Within ML-r²SCAN+rVV10, RbAlI4 (P21/c) is found to have an electron effective mass of 0.94 m₀.
Y and Rh on each other's sites in Rh1 Y1 (Pm-3m, #221) (charge: 0) was studied in ML-r2SCAN, where its antisite pair formation energy (nearby sites) equals 4.17 eV.
Ca2 Ga4 Pb3 Zn3 (P21/m, #11) was studied in ML-r2SCAN, where its estimated E_gap equals 0.00 eV.
Pb on Tl's site in Tl2O3 (Ia-3) was studied in ML-PBE0 (remark: further charges may be stable), where its transition level ε(-/0) measured from the VBM equals 1.17 eV.
Ac5 Fe8 (C2/c, #15) was studied in ML-HSE06, where its E_form equals 0.19 eV per atom.
Al and Bi on each other's sites in Al2 Bi1 P3 (Cc, #9) (charge: 0) was studied in ML-r2SCAN, where its antisite pair formation energy (nearby sites) equals 1.16 eV.
cubic PbS(100) on a B3 BeTe(110) substrate, fit 2 was studied in ML-r²SCAN+rVV10 with HSE06 band edges, where its VBM of PbS relative to BeTe equals 0.20 eV.
the (0 0 1) Cd1 Mn2 O8 Pb3 surface (P4mm, #99) was studied in ML-RPBE, where its RPBE adsorption energy of Cl equals -0.03 eV.
Re(0001)/monazite-structured LaPO4(001) was studied in ML-r²SCAN+rVV10 (remark: this method failed a lab check), where its work of interfacial separation per unit area equals 1.00 J/m^2.
Ni1 O32 Si7 Sr16 (P1, #1) was studied in ML-r²SCAN0, where its E_form equals -3.17 eV per atom.
Within ML-r²SCAN+rVV10, Ag4 In3 Se16 Sn3 Y1 Zr1 (I-4, #82) is found to have an electron effective mass of 0.248 m₀.
Within an ML model of a dielectric-dependent hybrid + spin-orbit coupling, the junction between PbSn0.25Ti0.75O3 and AgNbO3, (001) orientation, at the in-plane lattice constant of SrTiO3 (remark: this method failed a lab check) is found to have a CBM of AgNbO3 relative to PbSn0.25Ti0.75O3 of -0.47 eV.
the (1 0 1) Co9 Fe3 Ge16 Mn4 surface (P2/c, #13) was studied in ML-RPBE, where its RPBE-calculated adsorption energy E_ads for CH3 equals 0.62 eV.
Within ML-HSE06, BeCr5S8 (I-4m2) is found to have an electronic contribution to the dielectric constant of 8.5.
the junction between AlGaP (Al fraction 0.6875) and GaAsP (P fraction 0.875), (110) orientation, at the in-plane lattice constant of In0.25Ga0.75As was studied in ML-HSE06 + spin-orbit coupling (remark: this method failed a lab check), where its CBM of GaAs0.125P0.875 relative to Al0.6875Ga0.3125P equals 0.02 eV.
Within ML-r²SCAN+rVV10, the (0 1 0) Ba1 Sn2 Sr1 Te4 surface (Cc, #9) is found to have a γ_surf of 0.41 J/m^2.
the ML MoS2/NbS2 interface was studied in ML-r²SCAN+rVV10, where its ideal work of separation (unrelaxed) equals 0.32 J/m^2.
Within ML-r2SCAN, the (0 0 1) Pu4 Se3 Te3 surface (P4mm, #99) is found to have a γ_surf of 0.36 J/m^2.
Ga7 Ge1 Sr2 (Pmmm, #47) was studied in ML-PBEsol, where its E_form equals -0.38 eV per atom.
Ag1 Cl2 K1 O8 (R-3m, #166) was studied in ML-r2SCAN (remark: without LO-TO splitting), where its highest phonon wavenumber at q = 0 (without LO–TO splitting) equals 1188 cm-1.
Ba1 Ca1 O6 Sr1 W1 (P-1, #2) was studied in ML-HSE06, where its E_form equals -2.83 eV per atom.
the (1 3 0) Ag3 Al3 Ge2 Mg3 Rh2 surface (Cc, #9) was studied in ML-r2SCAN, where its meta-GGA (r2SCAN) adsorption energy for *O equals -1.43 eV.
cubic Ar(111) on a zircon-type ZrSiO4(100) substrate was studied in ML-r²SCAN+rVV10 with HSE06 band edges, where its VBM of Ar relative to ZrSiO4 equals -2.13 eV.
Within ML-r²SCAN+rVV10, Ce1 S4 Tl2 Y1 (R32, #155) is found to have a bulk modulus of 46.9 GPa.
the (11-20) As1 O3 Y1 surface (R3m, #160) was studied in ML-r2SCAN, where its IP equals 5.55 eV.
a SiW/a-Al2O3 stack was studied in ML-r2SCAN (remark: a learned potential made the glass), where its work of separation W_sep without relaxation equals 1.21 J/m^2.
Within ML-r²SCAN with HSE06 band edges, a S self-interstitial in Cu1 Ga1 Hg2 S19 Zn16 (I-4, #82) (remark: further charges may be stable) is found to have a transition level ε(0/+) measured from the VBM of 0.34 eV.
the (0 2 -1) Br2 Cl28 Hg7 Sn1 Zn7 surface (P-1, #2) was studied in ML-r2SCAN, where its IP equals 6.67 eV.
melt-quenched amorphous HfTaAlOx (Hf:Ta:Al = 50:26:24) was studied in ML-r²SCAN with HSE06's shift (remark: a learned potential made the glass; this method failed a lab check), where its estimated optical band gap (Tauc) equals 4.98 eV.
Within ML-r²SCAN with HSE06 band edges, Eu replacing W in Cl1 La1 O4 W1 (Pnma, #62) (remark: further charges may be stable) is found to have a transition level ε(0/+) measured from the VBM of 0.86 eV.
Within ML-HSE06 with spin-orbit coupling, S3 Sn3 Te1 (P21/m, #11) is found to have an estimated E_gap of 0.16 eV.
Ba2 Ga1 O3 (P21/c, #14) was studied in ML-r2SCAN, where its electronic contribution to the dielectric constant equals 4.19.